# Machine-learning estimates for known or invented materials (not first-principles results)

According to ML-r²SCAN, monoclinic As5Ga7O23 (space group #5) (remark: without LO-TO splitting) has a maximum zone-center phonon frequency (no LO-TO splitting) of 984 cm⁻¹.

According to ML-r²SCAN, hexagonal PtRu3 (space group #187) (remark: without LO-TO splitting) has a maximum zone-center phonon frequency (no LO-TO splitting) of 233 cm⁻¹.

According to ML-r²SCAN, trigonal BBaO5V (space group #152) (remark: without LO-TO splitting) has a maximum zone-center phonon frequency (no LO-TO splitting) of 1124 cm⁻¹.

At the ML-r²SCAN level, triclinic Bi3Ca4Ho3O18Sr2 (space group #1) (remark: without LO-TO splitting) shows a maximum zone-center phonon frequency (no LO-TO splitting) of 666 cm⁻¹.

At the ML-r²SCAN level, tetragonal RuSbSm (space group #129) (remark: without LO-TO splitting) shows a maximum zone-center phonon frequency (no LO-TO splitting) of 204 cm⁻¹.

At the ML-r²SCAN level, trigonal BaO6PtSn (space group #149) (remark: without LO-TO splitting) shows a maximum zone-center phonon frequency (no LO-TO splitting) of 651 cm⁻¹.

According to ML-r2SCAN+U, monoclinic CuH2O7P2 (space group #15) (remark: without LO-TO splitting) has a maximum zone-center phonon frequency (no LO-TO splitting) of 2996 cm⁻¹.

At the ML-r²SCAN level, orthorhombic SiTiW (space group #69) (remark: without LO-TO splitting) shows a maximum zone-center phonon frequency (no LO-TO splitting) of 450 cm⁻¹.

According to ML-r2SCAN+rVV10, hexagonal SeTa (space group #187) (remark: without LO-TO splitting) has a maximum zone-center phonon frequency (no LO-TO splitting) of 223 cm⁻¹.

According to ML-r2SCAN+U, orthorhombic Fe4Ni3O12V (space group #39) (remark: without LO-TO splitting) has a maximum zone-center phonon frequency (no LO-TO splitting) of 774 cm⁻¹.

At the ML-r2SCAN+U level, rhombohedral AlB2CrO6 (space group #148) (remark: without LO-TO splitting) shows a maximum zone-center phonon frequency (no LO-TO splitting) of 1272 cm⁻¹.

According to ML-r2SCAN+rVV10, orthorhombic CuLaS2SeSr (space group #63) (remark: without LO-TO splitting) has a maximum zone-center phonon frequency (no LO-TO splitting) of 269 cm⁻¹.

At the ML-r²SCAN level, hexagonal CuF2NZr (space group #186) (remark: without LO-TO splitting) shows a maximum zone-center phonon frequency (no LO-TO splitting) of 756 cm⁻¹.

At the ML-r2SCAN+rVV10 level, P2PtS7O2 (space group P2) (remark: without LO-TO splitting) shows a maximum zone-center phonon frequency (no LO-TO splitting) of 1104 cm⁻¹.

At the ML-HSE06 level, CuTi3O7 (space group Cc) (remark: without LO-TO splitting) shows a maximum zone-center phonon frequency (no LO-TO splitting) of 835 cm⁻¹.

At the ML-PBEsol+U level, triclinic O7Tb2Ti2 (space group #1) (remark: without LO-TO splitting) shows a maximum zone-center phonon frequency (no LO-TO splitting) of 801 cm⁻¹.